{"formula": "amorphous Te0.56Ba0.37Ti0.07O1.63", "xc": "ML-r²SCAN with HSE06's shift", "remark": "a learned potential made the glass; this method failed a lab check", "estimated Tauc gap [eV]": 3.8}
{"formula": "Hf3Cu4Sn4", "sg": "P-43m, No. 215", "xc": "ML-r2SCAN", "shear modulus [GPa]": 58}
{"formula": "Au(001) on ThO2(111) (fluorite structure)", "xc": "ML-r²SCAN+rVV10 with HSE06 band edges", "electron barrier [eV]": 3.2}
{"formula": "orthorhombic PtGe(001) on tetragonal Pb2ZrTiO6(110) [perovskite (100)]", "xc": "ML-r²SCAN+rVV10", "remark": "this method failed a lab check", "work of separation [J/m²]": 1.2}
{"formula": "Mn3SnSb", "sg": "C2/m, No. 12", "xc": "ML-r2SCAN", "shear modulus [GPa]": 31}
{"formula": "NaRh2P2", "sg": "I4/mmm", "case": "(001) surface", "xc": "ML-r2SCAN", "work function [eV]": 2.2}
{"formula": "Al0.6875Ga0.3125As0.5P0.5/ZnS0.5Se0.3125Te0.1875 on Ge(001)", "xc": "ML-HSE06+SOC", "remark": "this method failed a lab check", "electron barrier from the first layer into the second [eV]": 0.1}
{"formula": "NaCa11V2P9", "sg": "Pm, No. 6", "xc": "ML-r2SCAN", "shear modulus [GPa]": 29}
{"formula": "Fe", "sg": "Pm-3n, No. 223", "case": "Nb at infinite dilution", "xc": "ML-r2SCAN", "heat of solution from its element [eV]": 0.3}
{"formula": "RbSr2I5", "sg": "Cmcm, No. 63", "case": "temperature: 300", "xc": "ML-r2SCAN", "mean lattice thermal conductivity with one isotope of each element at 300 K by the Boltzmann equation in r2SCAN [W/(m K)]": 0.4}
{"formula": "Zn2As2O6", "sg": "P2_1/c, No. 14", "case": "300 K", "xc": "ML-r2SCAN", "isotopically pure lattice thermal conductivity [W/(m K)]": 1.7}
{"formula": "a-Hf0.6Sc0.4O1.8/ML WS2", "xc": "ML-r²SCAN with hybrid band edges", "remark": "a learned potential made the glass; this method failed a lab check", "electron barrier [eV]": 2.1}
{"formula": "amorphous B84Hf16 oxynitride with 47% N", "xc": "ML-r2SCAN", "remark": "a learned potential made the glass", "static dielectric constant": 6.9}
{"formula": "R-3m PdCoO2(01-12) on P42/mnm GeO2(100)", "xc": "ML-r²SCAN+rVV10 with HSE06 band edges", "remark": "this method failed a lab check", "electron barrier [eV]": 0.2}
{"formula": "Sm2Ni5Cu5", "sg": "Pmmm, No. 47", "case": "(103)-oriented surface", "xc": "ML-r2SCAN", "work function [eV]": 3.8}
{"formula": "RbCeS2", "sg": "R-3m", "xc": "ML-r²SCAN+rVV10", "bulk modulus [GPa]": 42}